Estimates, from a fitted model

# ML-estimated linear expansion coefficient [10⁻⁶/K]; ML-estimated Debye temperature [kelvin]; ML-estimated volume per atom [Å³ per atom]; ML-estimated formation enthalpy per atom [eV/atom]; ML-estimated Young's modulus [GPa]
HoPS4 (I41/amd, No. 141) | 10.6 280 22.7 -1.22 57
Sn0.3Ge0.7 | 6.5 290 25.9 0.03 90
hafnium silver bismuth oxide (Hf2AgBiO6) | 7.3 343 13.29 -2.55 160
rhenium lead oxide (Re2Pb2O7) | 7.2 327 13.45 -1.53 190
zinc hafnium oxide (Zn2HfO4) | 7.6 424 11.82 -2.68 170
BaGa2GeTe6 | 14.1 170 33.2 -0.67 36
Si0.02Ge0.98 | 6.5 367 22.7 -0.03 120
gallium mercury fluoride (Ga2Hg3F9) | 21.9 227 14.65 -2.19 55
N0.05C0.95 | 8.0 960 9.03 0.05 220
tungsten molybdenum boride (W0.17Mo0.83B2) | 5.8 714 8.65 -0.39 470
niobium tantalum boride (Nb0.85Ta0.15B1.99) (P6/mmm, No. 191) | 7.2 797 8.96 -0.73 538
potassium dysprosium silver selenide (KDy2AgSe4) (Cmcm, No. 63) | 14.8 211 26.3 -1.66 62
bismuth gallium telluride (Bi1.8Ga0.2Te3) (R-3m, No. 166) | 16.0 155 33.1 -0.20 47
iron nickel hydride (FeNi2H6) | 17.3 577 5.93 0.02 160
VNi | 10.6 448 12.13 -0.13 220
CsHWO4 | 28.6 172 17.54 -2.05 24